Estimates for ideal, clean interfaces

Compound, Functional, Remark, Work of separation [J m⁻²]
ScB2 (11-20) on top of LaN (100), ML-predicted r2SCAN+rVV10, this method failed a lab check: work of separation, 1.43
PrOI (001) on top of NdS2 (010), ML-predicted r2SCAN+rVV10, -, 0.28
Ti(0001) on NaF(001) (rock salt structure), ML-predicted r2SCAN+rVV10, this method failed a lab check: a work of adhesion's change between two substrates, 0.62
Ta2N (0001) on top of Ge (111), ML-predicted r2SCAN+rVV10, this method failed a lab check: work of separation, 3.35
V3Si (100) on top of TiO (20-1), ML-predicted r2SCAN+rVV10, -, 2.79
Fm-3m Be2C(111) on R-3m Sr2NI(0001), ML-predicted r2SCAN+rVV10, -, 0.23
Sc5Ge3 (10-10) on top of Zr3Te (110), ML-predicted r2SCAN+rVV10, -, 3.22
RuO2 (110) with an Al (001) overlayer, ML-predicted r2SCAN+rVV10, "this method has passed no lab check, and failed one on pairs that react", 3.83
RhSi (100) on top of TmOI (001), ML-predicted r2SCAN+rVV10, this method failed a lab check: work of separation, 0.44
Sr3SnO (100) on top of AgGaS2 (101), ML-predicted r2SCAN+rVV10, this method failed a lab check: work of separation, 1.59
HfSi (001) on top of NdCd (100), ML-predicted r2SCAN+rVV10, -, 2.46
C2 Ni5Ge3(110) on P-3m1 PtSe2(0001), ML-predicted r2SCAN+rVV10, -, 1.25
Tl2PtCl6 (100) on top of BAsO4 (100), ML-predicted r2SCAN+rVV10, -, 0.2
Fm-3m LaTe(100) on P63/m Nb3S4(11-20), ML-predicted r2SCAN+rVV10, -, 1.14
LiZn (100) on top of Cu (111), ML-predicted r2SCAN+rVV10, -, 2.36
P6/mmm CoSn(20-21) on Pmmn Ag3Sn(100), ML-predicted r2SCAN+rVV10, -, 1.75